According to ML-r2SCAN on a learned potential's paths, v_Ni migration in tetragonal Ni-Co-In compound NiCoIn in #129 (path: the easiest) has a diffusion energy barrier of 1.0 eV.
At the ML-r2SCAN level, tetragonal Nb3Sb2N in #139 shows a bulk elastic modulus of 67 GPa.
According to ML-r2SCAN, Th9Mg14Al7Rh in R-3m has a heat of formation of -0.2 eV per atom.
At the ML-r2SCAN level, tetragonal bismuth oxide iodide (BiOI) in #129 shows a bulk elastic modulus of 28 GPa.
At the ML-HSE06 level, trigonal potassium calcium lanthanum chloride KCaLaCl6 in #163 shows a predicted E_g of 6.7 eV.
According to ML-r2SCAN, one tellurium and one hafnium atom with their lattice sites swapped in tetragonal hafnium telluride Hf5Te4 in #87 (charge: 0) has a site-exchange energy for two neighboring atoms of 3.8 eV.
At the ML-r2SCAN level, amorphous Zr-P-Nb (25 at.% P and 21 at.% Nb, balance Zr) (remark: a learned potential made the glass) shows a mass density (ρ) of 6.5 g/cc.
According to ML-r2SCAN+rVV10, the β-Ta2N(11-2-1)/cubic AlAs(100) interface, lattice match 3 (remark: this method failed a lab check) has a work of separation W_sep of 2.6 J/m².
According to ML-HSE06, rhombohedral lead(II) phosphate (Pb3(PO4)2) in #166 has a predicted E_g of 4.7 eV.
According to ML-r2SCAN, rhombohedral Cu15Si9Pt3Au in #166 has a predicted E_g of 0.0 eV.
According to ML-r2SCAN, orthorhombic Hf-Ag compound HfAg in #63 has an electrical resistivity at 300 K of 30 micro-ohm cm.
At the ML-r2SCAN level, Y2Ni5Ga5 in Pmmm shows an electrical resistivity at 300 K of 23 micro-ohm cm.
At the ML-HSE06 level, Cs3Na3Ca2Si3F22 in P312 shows a predicted E_g of 8.9 eV.
At the ML-HSE06 level, substitutional Ga on the Mg site in orthorhombic calcium magnesium arsenide Ca2MgAs2 in #36 (remark: further charges may be stable) shows a donor level (0/+) above E_v of 1.7 eV.
At the ML-r2SCAN level, hexagonal Dy-Ga-In compound DyGaIn in #194 shows an electrical resistivity at 300 K of 26 micro-ohm cm.
According to ML-HSE06, Li2PbF4 in F-43m has a predicted E_g of 6.1 eV.